crystal & space group & system & theory & surface energy per unit area [J/m2] \\
\hline
WGaSi (110) surface & Fdd2 & - & ML-r2SCAN & 2.05 \\
Zr₃CoAl₂C (111) surface & Fd3̄m & - & ML-r2SCAN & 2.11 \\
La₂MgPtO₆ (100) surface & P2₁/c & - & ML-r2SCAN & 1.62 \\
Mn₄Ir₃Si (211) surface & I4/mmm & - & ML-r2SCAN & 2.17 \\
Cs₆Al₃In₄IrF₂₄ (101̄1) surface & R3̄m & - & ML-r2SCAN+rVV10 & 0.34 \\
TiNi₂As₂ (101̄2) surface & P3̄m1 & - & ML-r2SCAN+rVV10 & 1.22 \\
GaAlP2 & I-42d & (102) surface & ML-r2SCAN & 1.00 \\
AuFeO2 & R-3m & (10-110) surface & ML-r2SCAN & 0.85 \\
Ce₃Cu₄Ge₄ (121) surface & Immm & - & ML-r2SCAN & 1.16 \\
V₄P₂C (041) surface & Pbam & - & ML-r2SCAN & 2.15 \\
HfZrCu (110) surface & P4/nmm & - & ML-r2SCAN & 1.96 \\
SiAl (100) surface & Pm3̄m & - & ML-r2SCAN & 0.63 \\